Crystal & Functional & Work per unit area to rigidly separate the interface [J m⁻²] \\
\hline
As(0001) contact to monolayer Bi$_{2}$Te$_{3}$ & ML-r2SCAN+rVV10 & 0.28 \\
monolayer GaS on Pt(100) & ML-r2SCAN+rVV10 & 1.28 \\
Co(10$\bar{1}$0) contact to monolayer phosphorene & ML-r2SCAN+rVV10 & 3.82 \\
In(001) contact to monolayer h-BN & ML-r2SCAN+rVV10 & 0.28 \\
Ni(111) contact to monolayer PtTe$_{2}$ & ML-r2SCAN+rVV10 & 1.68 \\
CoSi$_{2}$(110) contact to monolayer phosphorene & ML-r2SCAN+rVV10 & 1.93 \\
RuO$_{2}$(110) contact to monolayer BiOI & ML-r2SCAN+rVV10 & 0.39 \\
monolayer antimonene on Re(0001) & ML-r2SCAN+rVV10 & 1.57 \\
Zn(10$\bar{1}$0) contact to monolayer PdS$_{2}$ & ML-r2SCAN+rVV10 & 0.44 \\
Cr(100) contact to monolayer BiOI & ML-r2SCAN+rVV10 & 1.43 \\
TiTe$_{2}$ contact to monolayer SnSe$_{2}$ & ML-r2SCAN+rVV10 & 0.25 \\
monolayer arsenene on PtTe & ML-r2SCAN+rVV10 & 0.32 \\
Pd(110) contact to monolayer HfSe$_{2}$ & ML-r2SCAN+rVV10 & 1.41 \\
Ag(100) contact to monolayer Bi$_{2}$Te$_{3}$ & ML-r2SCAN+rVV10 & 0.82 \\
Sb(0001) contact to monolayer PtSe$_{2}$ & ML-r2SCAN+rVV10 & 0.27 \\
VTe$_{2}$ contact to monolayer PdS$_{2}$ & ML-r2SCAN+rVV10 & 0.29 \\